compound	functional	remark	static dielectric constant
melt-quenched amorphous Ge17Sb22Se22S39 (at.%)	ML-r²SCAN	a learned potential made the glass	13.6
amorphous La64In25Zr11 oxide	ML-r²SCAN	a learned potential made the glass	23.7